Machine-learning estimates, not calculations

Q: What does surrogate r2SCAN+rVV10 give for a trigonal Ti$_{3}$O(0001)/cubic FeNi$_{3}$(111) stack?
A: The work of separation is 5.43 J m-2.

Task: estimate the surrogate r2SCAN+rVV10 result for V2O5(001) (P2_1/m)/PrCuS2(001) (P2_1/c).
Answer: work of separation 0.96 J m-2

Task: estimate the surrogate r2SCAN+rVV10 result for CuZn(110) on ZrN(110) (rock salt structure) (remark: this method has passed no lab check, and failed one on pairs that react).
Answer: work of separation 2.59 J m-2

Task: estimate the surrogate r2SCAN+rVV10 result for Pm-3m SrHg(111) on Pm-3m TaIr3(111).
Answer: work of separation 2.6 J m-2

Task: estimate the surrogate r2SCAN+rVV10 result for a tetragonal TiGa$_{3}$(001)/cubic DyH$_{2}$(111) stack.
Answer: work of separation 1.95 J m-2

Q: What does surrogate r2SCAN+rVV10 give for a hexagonal ScB$_{2}$(10$\bar{1}$1)/cubic CoAl(110) stack?
A: The work of separation is 3.71 J m-2.

Q: What does surrogate r2SCAN+rVV10 give for a defect chalcopyrite ZnIn$_{2}$Se$_{4}$(100)/cubic ZnSe(100) stack?
A: The work of separation is 0.6 J m-2.

Task: estimate the surrogate r2SCAN+rVV10 result for Fm-3m ScN(100) on P-3m1 MgCl2(0001).
Answer: work of separation 0.35 J m-2

Task: estimate the surrogate r2SCAN+rVV10 result for a cubic GaP(100)/orthorhombic Rb$_{2}$Se$_{3}$(010) stack.
Answer: work of separation 0.55 J m-2

Task: estimate the surrogate r2SCAN+rVV10 result for Fm-3m Li3Sb(111) on Fm-3m Mg2Sn(111).
Answer: work of separation 1.16 J m-2

Q: What does surrogate r2SCAN+rVV10 give for a rutile RuO$_{2}$(100)/fcc Au(111) stack?
A: The work of separation is 0.91 J m-2.

Task: estimate the surrogate r2SCAN+rVV10 result for a cubic SnF$_{3}$(100)/rock-salt LiF(100) stack.
Answer: work of separation 0.24 J m-2